Estimates for ideal, clean interfaces

estimated r²SCAN+rVV10 run on P63/mmc Mg(0001) on P63mc GaN(0001)A (remark: this method failed a lab check: work of separation) finished: W_sep = 2.67 J/m2
estimated r²SCAN+rVV10 run on cubic CsPbCl3(100)/cubic ZnS(100) finished: W_sep = 0.7 J/m2
estimated r²SCAN+rVV10 run on tetragonal Mn2Au(110)/α-Al(100) finished: W_sep = 2.69 J/m2
estimated r²SCAN+rVV10 run on orthorhombic YGe(010)/B2 HoHg(110) finished: W_sep = 1.95 J/m2